Neural-network predictions for materials that may not exist.

With ML-HSE06 hybrid DFT, we obtain for Fe incorporated on the Pt sublattice in Cs2Pt(IO3)6 (No. 148) (remark: further charges may be stable) a charge-state transition level (+/0) referenced to the VBM of 0.48 eV. With ML-r2SCAN+rVV10 with HSE06 band edges, we obtain for S on P's site in Sr2ZnBiP (P21/m) (remark: further charges may be stable) a charge-state transition level (+/0) referenced to the VBM of 0.75 eV.